Estimated by a model fitted to DFT

According to surrogate r2SCAN+rVV10, Fm-3m YB12(110) on Fm-3m Au(100) has a work of separation of 2.75 J m⁻².